Estimates for ideal, clean interfaces

Task: estimate the surrogate r2SCAN+rVV10 result for the trigonal SrMg2As2 (0001)/rhombohedral LaCuO2 (11-20) interface.
Answer: work of separation 0.91 J/m^2

Task: estimate the surrogate r2SCAN+rVV10 result for the hexagonal magnesium diboride (0001)/tetragonal magnesium silicon arsenide (100) interface (remark: this method failed a lab check: work of separation).
Answer: work of separation 2.08 J/m^2

Task: estimate the surrogate r2SCAN+rVV10 result for the cubic MgPd (111)/orthorhombic platinum monogermanide (001) interface.
Answer: work of separation 2.6 J/m^2

Task: estimate the surrogate r2SCAN+rVV10 result for the hexagonal magnesium (0001)/cubic LaRu2 (111) interface.
Answer: work of separation 1.76 J/m^2

Task: estimate the surrogate r2SCAN+rVV10 result for the hexagonal palladium silicide (10-10)/rhombohedral zinc hexafluorostannate (01-12) interface (remark: this method failed a lab check: work of separation).
Answer: work of separation 0.5 J/m^2

Task: estimate the surrogate r2SCAN+rVV10 result for P42/mnm SnO2(110) on R-3 Y6WO12(01-12).
Answer: work of separation 1.42 J/m^2

Q: What does surrogate r2SCAN+rVV10 give for the orthorhombic Ru2Si (100)/tetragonal Zr5Te4 (110) interface?
A: The work of separation is 2.7 J/m^2.

Q: What does surrogate r2SCAN+rVV10 give for the fcc copper (100)/rhombohedral NaRhO2 (10-14) interface (remark: this method failed a lab check: work of separation)?
A: The work of separation is 1.7 J/m^2.